Approximate values from a learned model for materials that may not exist.

| Crystal | Symmetry | System | Functional | Remark | Result |
|---|---|---|---|---|---|
| CaGa2S4 | Fddd | gold incorporated on the gallium sublattice, in the growth that favours it most | ML-r²SCAN with HSE06 band edges | further charges may be stable | energy of defect formation with the Fermi level at the gap centre 1.29 eV |
| Na2MgGeTe4 | P1 | - | ML-HSE06 hybrid DFT | - | predicted Eg 1.64 eV |
| KRb5AlSb2P11 | P-1 | - | ML-HSE06 hybrid DFT | - | predicted Eg 2.33 eV |
| half-Heusler TmNiSb(110)/SiC(110) [F-43m] interface | - | - | ML-r²SCAN+rVV10 with HSE06 band edges | 4f levels left out | valence-band offset (TmNiSb minus SiC) 1.50 eV |